| compound | symmetry | functional | r2SCAN gap with the coupling [eV] |
|---|---|---|---|
| tetragonal Na2RaNb2O7 | I4/mmm | ML-r2SCAN + SOC | 1.98 |
| monoclinic TlGaAlI3 | P21/m | ML-r2SCAN + SOC | 1.58 |
| CuGa2O4 | Fd-3m | ML-r2SCAN + SOC | 0.65 |
| monoclinic AgHTe2O6 | C2/c | ML-r2SCAN + SOC | 2.46 |
| Y2Mo3O12 | Pbcn | ML-r2SCAN + SOC | 4.52 |
| trigonal SrLi2ZnCdS4 | P-3 | ML-r2SCAN + SOC | 2.85 |
| TiH28C27N6O8 | P21212 | ML-r2SCAN + SOC | 2.25 |
| Hf2FeMgBi2 | I-42d | ML-r2SCAN + SOC | 0.54 |
| orthorhombic Li2CaThS4 | Pccn | ML-r2SCAN + SOC | 2.31 |
| triclinic RbTeS2 | P1 | ML-r2SCAN + SOC | 1.04 |
| tetragonal Rb4Ca3Cl10 | I4/mmm | ML-r2SCAN + SOC | 5.80 |
| cubic Ac(BH4)3 | Fm-3c | ML-r2SCAN + SOC | 5.73 |
| monoclinic C4H12N6O4S2 | C2/c | ML-r2SCAN + SOC | 2.89 |
| K2ZnSi4O10 | P212121 | ML-r2SCAN + SOC | 4.98 |
| CsTe3Se11 | Cc | ML-r2SCAN + SOC | 0.68 |
| Na2Sr2Th3N6 | R-3m | ML-r2SCAN + SOC | 1.51 |
| monoclinic ordered Cs0.5K0.5Ge | P21/c | ML-r2SCAN + SOC | 1.43 |
| monoclinic dicalcium magnesium disilicate (Ca2MgSi2O7) | P21/c | ML-r2SCAN + SOC | 5.41 |
| C6H8AgN3O2 | P21 | ML-r2SCAN + SOC | 3.59 |
| orthorhombic In4SnSe4 | P212121 | ML-r2SCAN + SOC | 1.09 |
| monoclinic Sr3Ta2P2Pb3O16 | Pc | ML-r2SCAN + SOC | 3.38 |
| triclinic C15H16Ti2O4 | P-1 | ML-r2SCAN + SOC | 2.68 |
| orthorhombic CsK2LiGe3Si | Pnma | ML-r2SCAN + SOC | 1.65 |
| rhombohedral AgScGeSe3 | R3m | ML-r2SCAN + SOC | 1.04 |
| triclinic rubidium aluminum sulfate (RbAl(SO4)2) | P-1 | ML-r2SCAN + SOC | 6.65 |
| BaHfI6 | P63/m | ML-r2SCAN + SOC | 2.01 |
| orthorhombic SrCeF6 | Cmme | ML-r2SCAN + SOC | 2.68 |
| Al4TaNb3O16 | Pm | ML-r2SCAN + SOC | 3.16 |
| TlIn2NiClO2F4 | P-1 | ML-r2SCAN + SOC | 2.23 |
| triclinic Sn6H10N2Se2 | P-1 | ML-r2SCAN + SOC | 1.34 |
| monoclinic Mn4Cs6N6O3 | C2/c | ML-r2SCAN + SOC | 0.56 |
| rhombohedral Cs4Rb3KBr8 | R-3m | ML-r2SCAN + SOC | 4.85 |